ML-r2SCAN gives NaRbGa2H8 [R-3] an electron density of states mass of 0.93 m_e.